Estimates, from a fitted model

# ML-estimated Debye temperature [kelvin]; ML-estimated shear modulus μ [GPa]; ML-estimated highest phonon frequency [cm⁻¹]; ML-estimated volume per atom [Å³]
SnAgGd: 254 40.4 172 23.9
LuSi₂Ru (#62): 348 74 428 16.37
VCaSn3: 255 38.7 253 23.3
VGeCo₂: 380 74 245 11.97
Pt₈Bi₈YbLa₆: 187 33.0 169 25.5
YB₀.₁Rh₃C₀.₉: 360 74 598 14.06
In3Sn2S4I5: 153 11.9 304 31.2
Zr2Ni0.55Fe0.45: 231 25.7 215 18.74
NbLaSi (#129): 263 38.3 325 22.8
Fe₃LuB₂: 458 96 629 11.27
Ba0.7225Ce0.1275Ir4As12: 305 69 298 19.04
Pt₂GaTi₅: 321 56 323 16.04
Rh₂BaSi₂ (#139): 298 51 392 19.92
Hf₀.₇₅Zr₀.₂₅N₀.₉₇O₀.₀₁: 453 165 539 11.66
Mo₂Mn₃SO₁₁ (#2): 351 26.2 1052 13.81
In₄Sr: 163 13.7 152 28.3
NiNbSb: 298 59 247 17.70
ErInTe: 189 26.6 159 27.9
FPd: 249 24.2 395 13.52
Sn₆DySe₆: 209 23.0 175 26.9
Ge₂P₃Pd: 382 47.7 410 18.92
OsAlTm₂: 229 43.7 292 20.7
Cr2NiGe2C: 432 80 565 12.08
Li0.291Cu0.009TaS2: 256 40.3 447 18.40